Estimated by a model fitted to DFT

| formula | method | remark | work of separation [J/m²] |
|---|---|---|---|
| α-Ta (110) with a cubic LuS (100) overlayer | ML-estimated r²SCAN+rVV10 | - | 2.49 |
| Sr (001)/B-type pentoxide-type Ta₂O₅ (110) interface | ML-estimated r²SCAN+rVV10 | this method failed a lab check: a work of adhesion's change between two substrates | 1.84 |
| P42/nmc HfO2(101) on C2/c ZnSiO3(110) | ML-estimated r²SCAN+rVV10 | - | 1.5 |
| Pmmn Cu3Al(021) on Fm-3m NdSe(100) | ML-estimated r²SCAN+rVV10 | - | 1.79 |
| tetragonal AgYTe₂ (100) with a tetragonal Ta₂Se (001) overlayer | ML-estimated r²SCAN+rVV10 | this method failed a lab check: work of separation | 0.29 |
| cubic FeRh (111) with a bcc Na (110) overlayer | ML-estimated r²SCAN+rVV10 | - | 1.6 |
| tetragonal TiAl (110) with a cubic YZn (110) overlayer | ML-estimated r²SCAN+rVV10 | - | 2.45 |
| pyrite-type PtAs₂ (100) with a cubic Mg₃NF₃ (100) overlayer | ML-estimated r²SCAN+rVV10 | - | 0.9 |
| P-421c Pd4Se(001) on Fm-3m YN(100) | ML-estimated r²SCAN+rVV10 | this method failed a lab check: work of separation | 2.3 |
| monoclinic GdNbO₄ (110) with a C15 MgCu₂ (111) overlayer | ML-estimated r²SCAN+rVV10 | this method failed a lab check: work of separation | 1.81 |
| tetragonal SrGa₄ (103) with a CsCl-type NdZn (100) overlayer | ML-estimated r²SCAN+rVV10 | - | 1.92 |
| tetragonal Cs₂HgO₂ (001) with an anti-PbCl2-type Cs₂S (001) overlayer | ML-estimated r²SCAN+rVV10 | - | 0.3 |
| Pm-3n V3Si(100) on I4/mcm Zr2Si(001) | ML-estimated r²SCAN+rVV10 | - | 4.23 |
| cubic SrPd₂ (111) with a body-centered tetragonal In (110) overlayer | ML-estimated r²SCAN+rVV10 | - | 2.1 |
| cubic LaSe (100) with a cubic ZrN (100) overlayer | ML-estimated r²SCAN+rVV10 | - | 0.92 |
| Hf(0001) on GeO2(0001) (quartz structure) | ML-estimated r²SCAN+rVV10 | this method failed a lab check: a work of adhesion's change between two substrates | 1.86 |